Estimates for ideal, clean interfaces

ML-estimated r2SCAN+rVV10 gives P4/mmm FeNi(100) on I4/mmm MoSi2(001) an interfacial work of separation of 3.93 J/m2.
ML-estimated r2SCAN+rVV10 predicts that cubic AuZn(111) on rhombohedral PtTe(0001) has an interfacial work of separation of 1.05 J/m2.
ML-estimated r2SCAN+rVV10 predicts that cubic ZrB12(110) on cubic Laves phase HfMo2(110) has an interfacial work of separation of 6.11 J/m2.
ML-estimated r2SCAN+rVV10 gives orthorhombic NiGe(001) on rhombohedral RbLaO2(10-14) (remark: this method failed a lab check: work of separation) an interfacial work of separation of 0.98 J/m2.
ML-estimated r2SCAN+rVV10 gives CsCl-type TbMg(111) on cubic LaZn(110) an interfacial work of separation of 1.88 J/m2.
ML-estimated r2SCAN+rVV10 predicts that Fm-3m Cu(110) on F-43m ZrCoBi(110) (remark: this method failed a lab check: work of separation) has an interfacial work of separation of 2.71 J/m2.
ML-estimated r2SCAN+rVV10 gives α-Ga(001) on cubic SrSe(100) (remark: this method failed a lab check: work of separation) an interfacial work of separation of 0.62 J/m2.
ML-estimated r2SCAN+rVV10 predicts that CsCl-type TiRe(100) on tetragonal Ba2CaWO6(001) (remark: this method failed a lab check: work of separation) has an interfacial work of separation of 3 J/m2.
ML-estimated r2SCAN+rVV10 gives Fd-3m HfMo2(100) on F-43m ZnS(110) (remark: this method failed a lab check: work of separation) an interfacial work of separation of 2.38 J/m2.
ML-estimated r2SCAN+rVV10 predicts that cubic Laves phase MgCu2(111) on B2 SmRh(111) has an interfacial work of separation of 3.36 J/m2.
ML-estimated r2SCAN+rVV10 predicts that Cd(0001) on Ca-ended CaZrO3(010) (orthorhombic perovskite structure) (remark: this method failed a lab check: a work of adhesion's change between two substrates) has an interfacial work of separation of 0.71 J/m2.
ML-estimated r2SCAN+rVV10 predicts that Al3Sc(111) bonded to Ta-terminated TaN(0001) (tungsten carbide structure) (remark: this method has passed no lab check, and failed one on pairs that react) has an interfacial work of separation of 4.26 J/m2.
ML-estimated r2SCAN+rVV10 predicts that tetragonal SrTiN2(001) on cubic GaSb(100) has an interfacial work of separation of 0.94 J/m2.
ML-estimated r2SCAN+rVV10 gives Pbcn Mo2C(111) on P-3m1 Ag2F(01-11) an interfacial work of separation of 2.67 J/m2.
ML-estimated r2SCAN+rVV10 predicts that Fd-3m LiZn(100) on Pnma Nb2C(201) has an interfacial work of separation of 2.9 J/m2.
ML-estimated r2SCAN+rVV10 predicts that face-centered cubic Pd(111) on cubic LiBr(110) (remark: this method failed a lab check: work of separation) has an interfacial work of separation of 0.75 J/m2.